Approximate values from a learned model for real and hypothetical materials (not simulated directly):

ML-r²SCAN run on PdAu14Li (Amm2) finished: root-mean-square Fermi velocity = 10.3 ×10⁵ m/s
ML-r²SCAN run on LaHf3Ni6SnGe (P-42m, no. 111) finished: root-mean-square Fermi velocity = 3.21 ×10⁵ m/s
ML-r²SCAN run on BaAuZn2Sn (I4mm) finished: root-mean-square Fermi velocity = 7.40 ×10⁵ m/s
ML-r²SCAN run on BiMo6Ir2PtO9 (P2/m, no. 10) finished: root-mean-square Fermi velocity = 4.88 ×10⁵ m/s
ML-r²SCAN run on AgGaSn (P3m1) finished: root-mean-square Fermi velocity = 12.5 ×10⁵ m/s
ML-r²SCAN run on Mg8Ag2P3Pd16Au3 (Amm2, no. 38) finished: root-mean-square Fermi velocity = 5.80 ×10⁵ m/s
ML-r²SCAN run on BaSrF2 (R-3m, no. 166) finished: root-mean-square Fermi velocity = 2.95 ×10⁵ m/s
ML-r²SCAN run on La2PtC4 (Ibam) finished: root-mean-square Fermi velocity = 4.73 ×10⁵ m/s
ML-r²SCAN run on Mg3Pd7As4 (C2/m, no. 12) finished: root-mean-square Fermi velocity = 4.21 ×10⁵ m/s
ML-r²SCAN run on Ba3Y3Bi2Sb2N2 (Cmmm) finished: root-mean-square Fermi velocity = 3.67 ×10⁵ m/s
ML-r²SCAN run on Ca3Cu4Ge2 (C2/m) finished: root-mean-square Fermi velocity = 4.88 ×10⁵ m/s
ML-r²SCAN run on Pd2Ga (P-62m, no. 189) finished: root-mean-square Fermi velocity = 6.91 ×10⁵ m/s
ML-r²SCAN+rVV10 run on Ce3Ti2Zn4Te4S8 (Pmmn, no. 59) finished: root-mean-square Fermi velocity = 1.06 ×10⁵ m/s
ML-r²SCAN run on Ba2Th3Al5Si5 (P-6m2) finished: root-mean-square Fermi velocity = 3.46 ×10⁵ m/s
ML-r²SCAN run on Ca4Si3Al (C2/m, no. 12) finished: root-mean-square Fermi velocity = 3.83 ×10⁵ m/s
ML-r²SCAN run on Zr2Mn2Ir (Immm) finished: root-mean-square Fermi velocity = 2.45 ×10⁵ m/s